Formula, Symmetry, Functional, Predicted band gap [eV]
Y2Al3Ge, "Pmm2, orthorhombic", ML-r²SCAN, 0.00
TaGe2AsO8, C2/c, ML-r²SCAN+rVV10, 3.61
C24H20Cl2O2, P-1, ML-r²SCAN+rVV10, 2.60
PtZr2NiRu2Fe3, "Amm2, orthorhombic", ML-r²SCAN, 0.00